Estimates for ideal, clean interfaces

With ML-predicted r2SCAN+rVV10, we obtain for P-62m Pt2Ge(10-10) on P63/mmc Ru(10-10) an ideal work of separation (W_sep) of 4.15 J/m^2.
Calculations on the bct Pa(110)/monoclinic CuAl(10-1) interface with ML-predicted r2SCAN+rVV10 yield an ideal work of separation (W_sep) of 3.05 J/m^2.
Calculations on P42/mnm RuO2(100) on Fd-3m SrPd2(100) with ML-predicted r2SCAN+rVV10 yield an ideal work of separation (W_sep) of 2.47 J/m^2.
Calculations on the face-centered cubic Ni(111)/orthorhombic ScGe(111) interface with ML-predicted r2SCAN+rVV10 yield an ideal work of separation (W_sep) of 3.24 J/m^2.
With ML-predicted r2SCAN+rVV10, we obtain for the γ′-Cu3Al(100)/rhombohedral RbSmSe2(10-14) interface (remark: this method failed a lab check: work of separation) an ideal work of separation (W_sep) of 0.78 J/m^2.
With ML-predicted r2SCAN+rVV10, we obtain for the rhombohedral KSmS2(10-11)/hexagonal BaAgSb(10-12) interface an ideal work of separation (W_sep) of 0.57 J/m^2.
With ML-predicted r2SCAN+rVV10, we obtain for the trigonal Ta2C(01-11)/α-Po(100) interface an ideal work of separation (W_sep) of 1.64 J/m^2.
Calculations on the trigonal Hf2N2S(0001)/wurtzite-stannite Cu2ZnSiS4(010) interface with ML-predicted r2SCAN+rVV10 yield an ideal work of separation (W_sep) of 1.05 J/m^2.
With ML-predicted r2SCAN+rVV10, we obtain for the B2 YAg(111)/CsCl-type LiTl(110) interface an ideal work of separation (W_sep) of 1.63 J/m^2.
Calculations on the tetragonal Zr2Si(101)/bcc Mo(100) interface with ML-predicted r2SCAN+rVV10 yield an ideal work of separation (W_sep) of 4.7 J/m^2.
With ML-predicted r2SCAN+rVV10, we obtain for the bcc V(111)/monoclinic Ba2Bi2O5(100) interface (remark: this method failed a lab check: work of separation) an ideal work of separation (W_sep) of 2.37 J/m^2.
With ML-predicted r2SCAN+rVV10, we obtain for the fluorite-type PtIn2(110)/orthorhombic Ba2ZnAs2(010) interface (remark: this method failed a lab check: work of separation) an ideal work of separation (W_sep) of 0.87 J/m^2.